Output of a DFT surrogate for materials that may not exist:

When amorphous Co74Al16Ti10 oxide is calculated with ML-r2SCAN (remark: a learned potential made the glass), the static dielectric constant ε0 is 14. When amorphous SiLaOx (Si:La = 90:10) is calculated with ML-r2SCAN (remark: a learned potential made the glass), the static dielectric constant ε0 is 5.2. We ran ML-r2SCAN on amorphous Hf–Si–B–O (14 at.% Hf, 12 at.% Si, 68 at.% B and 6 at.% O, mass density 2.638 g cm⁻³) (remark: a learned potential made the glass) and found that its static dielectric constant ε0 is 20. When amorphous Si67N33 at 2.782 g/cm³ is calculated with ML-r2SCAN (remark: a learned potential made the glass), the static dielectric constant ε0 is 15. When amorphous Si–B–C–O (38 at.% Si, 13 at.% B, 43 at.% C and 6 at.% O, mass density 2.249 g cm⁻³) is calculated with ML-r2SCAN (remark: a learned potential made the glass), the static dielectric constant ε0 is 11. When amorphous Al-Si-O-N (cation ratio Al:Si = 84:16, N/(N+O) = 0.5) is calculated with ML-r2SCAN (remark: a learned potential made the glass), the static dielectric constant ε0 is 9. When amorphous Si95Sr5 oxide is calculated with ML-r2SCAN (remark: a learned potential made the glass), the static dielectric constant ε0 is 4.4. We ran ML-r2SCAN on amorphous Nb36Si34Ti30 oxide (remark: a learned potential made the glass) and found that its static dielectric constant ε0 is 14.